Machine-learning estimates, not calculations

At the ML-r2SCAN+rVV10 level, Fd-3m YPt2(110) on R-3m Ti5Al2C3(0001) shows a work per unit area to separate the interface into two free surfaces of 4.3 J/m^2. At the ML-r2SCAN+rVV10 level, a film of cubic YRh2 (110) on rhombohedral gallium oxide (10-11) (remark: this method failed a lab check: work of separation) shows a work per unit area to separate the interface into two free surfaces of 2.79 J/m^2. According to ML-r2SCAN+rVV10, Pnma IrSi(010) on Fm-3m Ir(111) has a work per unit area to separate the interface into two free surfaces of 4.31 J/m^2. According to ML-r2SCAN+rVV10, a film of orthorhombic hafnium digermanide (021) on hexagonal tungsten carbide (10-10) has a work per unit area to separate the interface into two free surfaces of 2.59 J/m^2. According to ML-r2SCAN+rVV10, Fm-3m Cu(110) on P63/mmc PdTe(10-10) has a work per unit area to separate the interface into two free surfaces of 1.83 J/m^2. At the ML-r2SCAN+rVV10 level, cobalt aluminide (110) on molybdenum dioxide (100) (tugarinovite structure) (remark: this method has passed no lab check, and failed one on pairs that react) shows a reversible work per unit area to separate the interface into two free surfaces of 2.16 J/m^2. At the ML-r2SCAN+rVV10 level, I4/m Ti4O5(101) on I41/amd Sn(100) shows a work per unit area to separate the interface into two free surfaces of 2.29 J/m^2. According to ML-r2SCAN+rVV10, a film of rhombohedral lanthanum aluminate (01-12) on tetragonal barium triselenide (001) has a work per unit area to separate the interface into two free surfaces of 0.9 J/m^2. At the ML-r2SCAN+rVV10 level, a film of tetragonal zinc aluminum telluride (100) on cubic titanium nickel tin (100) shows a work per unit area to separate the interface into two free surfaces of 1.35 J/m^2. According to ML-r2SCAN+rVV10, CuAu (101) on aluminum fluoride (10−10) (rhombohedral trifluoride structure) (remark: this method failed a lab check: a work of adhesion's change between two substrates) has a reversible work per unit area to separate the interface into two free surfaces of 0.3 J/m^2. According to ML-r2SCAN+rVV10, a film of cubic Mo3Al2C (110) on cubic vanadium (110) has a work per unit area to separate the interface into two free surfaces of 4.44 J/m^2. According to ML-r2SCAN+rVV10, a film of trigonal platinum diselenide (0001) on tetragonal dysprosium oxytelluride (101) (remark: this method failed a lab check: work of separation) has a work per unit area to separate the interface into two free surfaces of 0.59 J/m^2. At the ML-r2SCAN+rVV10 level, a film of tetragonal germanium dioxide (100) on orthorhombic bismuth trifluoride (100) shows a work per unit area to separate the interface into two free surfaces of 0.87 J/m^2. According to ML-r2SCAN+rVV10, a film of cubic lanthanum antimonide (100) on hexagonal praseodymium bromide (11-20) (remark: this method failed a lab check: work of separation) has a work per unit area to separate the interface into two free surfaces of 0.34 J/m^2. According to ML-r2SCAN+rVV10, a film of cubic TmIn3 (110) on cubic TbZn (100) has a work per unit area to separate the interface into two free surfaces of 2.41 J/m^2. At the ML-r2SCAN+rVV10 level, a film of tetragonal Y2BiO2 (001) on cubic VIr3 (100) shows a work per unit area to separate the interface into two free surfaces of 3.86 J/m^2.